Predictions of a model fitted to DFT for known or invented materials.

Compound & Symmetry & Theory & Result \\
\hline
AgCoMgSe₄Si & Pc, no. 7 & ML-r2SCAN+rVV10, without spin-orbit coupling, averaged at 300 K, over all directions & average effective mass of holes 2.57 m_0 \\
Ra$_2$SiO$_4$ & P2$_1$/c, No. 14 & ML-r2SCAN & hole mass 6.7 m_0 \\